Neither calculated nor measured, every value below is a machine-learned model's estimate of what the named method would find. Some random noise has been added.

According to ML-predicted DFT (r2SCAN), the work of separation for Ag(111) in contact with IrO$_2$(110) (rutile structure) across an interface containing C at 0.61 monolayer coverage (remark: not checked against measurements) equals about 0.3 J/m^2.
The value we adopt for the ML-predicted r2SCAN+rVV10 relaxed film-substrate work of separation of the Au(001)/Hf-terminated SrHfO$_3$(101) (orthorhombic perovskite structure) junction incorporating 6.0e14 atoms/cm² of O (remark: this method failed a lab check: a work of adhesion's change between two substrates) is about 1.7 J/m^2.
ML-predicted DFT (r2SCAN) predicts the relaxed separation work for an overlayer of RuAl(110) on NbB(111) (CrB structure) with C at an areal density of 4.9 nm^-2 at the buried interface (remark: not checked against measurements) to be 3.6 J/m^2.
The ML-predicted r2SCAN+rVV10 work of separation (relaxed, with the impurity staying on whichever surface gives the lower energy) for the Pt(001)-on-HfSiO$_4$(100) (zircon structure) interface carrying 13.6 atoms/nm² of B (remark: this method failed a lab check: a work of adhesion's change between two substrates) is about 1.77 J/m^2.
The entry for W(110) on Ga$_2$O$_3$(100) (β-gallia structure) with 8.5 B atoms per square nanometre where the two meet (remark: not checked against measurements) records the ML-predicted DFT (r2SCAN) work of separation as 0.7 J/m^2.
The ML-predicted DFT (r2SCAN) data give the interfacial work of separation (both surfaces relaxed, impurity retained by the one that binds it more strongly) for Ba(110)/MgSiN$_2$(100) (β-NaFeO2 structure) with 3.1 atoms/nm² of O between film and substrate (remark: not checked against measurements) as 0.9 J/m^2.
[ML-predicted DFT (r2SCAN)] The relaxed film-substrate work of separation for the interface between Ru(0001) and HfO$_2$(111) (baddeleyite structure) containing 0.50 ML of C (remark: not checked against measurements) is 0.93 J/m^2.
Evaluating the relaxed adhesion energy (work per area to split the interface, minimized over which surface keeps the impurity) for a film of NiAl(110) on Ni$_2$Si(210) (Co2Si structure) with 2.4e14 atoms/cm² of P at the interface (remark: this method has passed no lab check, and failed one on pairs that react) with ML-predicted r2SCAN+rVV10 gives 2.7 J/m^2.
Going by ML-predicted DFT (r2SCAN), the interfacial work of separation (both surfaces relaxed, impurity retained by the one that binds it more strongly) for Cu(111) deposited over a sheet density of 9.2e14 F atoms per cm² on HfSiO$_4$(101) (zircon structure) (remark: not checked against measurements) should be 0.81 J/m^2.
Checked the ML-predicted r2SCAN+rVV10 work of adhesion (energy per area to part the interface into relaxed surfaces, leaving the impurity where the energy is lower) for Ni(111)/ZrSiO$_4$(101) (zircon structure) with C impurities at 8.5e14 cm⁻² between film and substrate (remark: this method failed a lab check: a work of adhesion's change between two substrates) and got 1.4 J/m^2.
Our ML-predicted DFT (r2SCAN) estimate of the relaxed separation work (lower of the values for leaving the impurity on the film or on the substrate) for the Al(001)-on-LaScO$_3$(100) (orthorhombic perovskite structure) interface carrying a sheet density of 6.6e14 Cl atoms per cm² (remark: not checked against measurements) is 1.2 J/m^2.
Question: For a layer of Mo(110) on a substrate of Co-terminated CoSi(111) (FeSi structure) with 9.0 atoms/nm² of B sandwiched between them (remark: not checked against measurements), what is the work of adhesion (energy per area to part the interface into relaxed surfaces, leaving the impurity where the energy is lower) in ML-predicted DFT (r2SCAN)? Answer: 3.9 J/m^2.
With the ML-predicted r2SCAN+rVV10 functional, the relaxed separation work (lower of the values for leaving the impurity on the film or on the substrate) for Ni(111) on SnO$_2$(110) (rutile structure) with N at a dose of 7.0e14 cm^-2 trapped beneath the film (remark: this method failed a lab check: a work of adhesion's change between two substrates) works out to 1.6 J/m^2.
For a film of Cu(111) on NiSi(011) (MnP structure) with 6.0e14 Cl atoms per square centimetre at the interface (remark: this method has passed no lab check, and failed one on pairs that react), ML-predicted r2SCAN+rVV10 gives the relaxed work of separation (cost per unit area of detaching the film, with the impurity on the more favourable face) as about 0.41 J/m^2.
For an overlayer of Au(001) on LiTaO$_3$(10$\bar{1}$0) (lithium niobate structure) with 14.2 atoms of Mg per square nanometre at the buried interface (remark: this method failed a lab check: a work of adhesion's change between two substrates), the ML-predicted r2SCAN+rVV10 impurity-modified work of separation is 0.88 J/m^2.
